Properties predicted by machine learning for known or invented materials (not first-principles results):

Within ML-HSE06, PdNi<sub>5</sub>Te<sub>12</sub> (Pm, No. 6) is found to have an estimated band gap of 0.0 eV.